Ag4CdGe2S7 (space group Cc), (13-3) face / ML-RPBE / DFT (RPBE) adsorption energy for Cl*: 0.0 eV
MgInGaS4 (space group Pbam), (110) surface / an ML model of the study of adsorption in HSE06 (starting from r2SCAN+rVV10's structures) / S adsorption energy (HSE06): 0.7 eV
Au3Ba3Pd2 (space group P-62m), (11-21) face / ML-RPBE / RPBE-calculated adsorption energy E_ads for OH: -1.1 eV
CoMg3Sc4 (space group P4/mmm), (001) face / ML-RPBE / DFT (RPBE) adsorption energy for S*: -3.4 eV
KMo3Se3 (space group P6_3/m), (12-30) face / ML-r²SCAN / E_ads(O) from r2SCAN: 1.0 eV
As3Mn5 (space group Imm2), (010) face / ML-RPBE / DFT (RPBE) adsorption energy for O*: 0.0 eV
CoGdSi (space group P4/nmm), (100) face / an ML model of the study of adsorption in HSE06 (starting from r2SCAN's structures) / H adsorption energy (HSE06): -1.1 eV
Ni2PtTm (space group Fm-3m), (110) face / an ML model of the study of adsorption in HSE06 (starting from r2SCAN's structures) / H adsorption energy (HSE06): -1.0 eV
Zr2TiN3 (space group I4/mmm), (103) surface / an ML model of the study of adsorption in HSE06 (starting from r2SCAN's structures) / N adsorption energy (HSE06): 0.3 eV
Mn2MoSi (space group Fm-3m), (111) face / ML-RPBE / DFT (RPBE) adsorption energy for H*: -0.7 eV
Ca2Mn12P7 (space group P-6), (10-11) face / ML-RPBE / DFT (RPBE) adsorption energy for C*: 1.9 eV
CeNiSn3 (space group Cmmm), (081) surface / ML-r²SCAN / E_ads(H) from r2SCAN: -0.3 eV